{"formula": "KTaxNb1−xO3 (x = 0.75)/SrSnO3 heterostructure, strained to BaSnO3 (001)", "xc": "an ML model of a dielectric-dependent hybrid + spin-orbit coupling", "remark": "this method failed a lab check", "valence band offset (KTa0.75Nb0.25O3 relative to SrSnO3) [eV]": 0.61}
{"formula": "Cs3TlZn6S5", "sg": "P31m", "xc": "ML-hybrid DFT (HSE06)", "predicted E_g [eV]": 1.93}
{"formula": "ZrNb2WMoO13", "sg": "Pm", "xc": "ML-DFT (r2SCAN)", "ion-clamped dielectric constant": 4.61}
{"formula": "Cr2MnCl10 (2L)", "xc": "ML-r2SCAN+rVV10", "remark": "this method failed a lab check", "reversible work of separation per unit interface area [J/m²]": 0.223}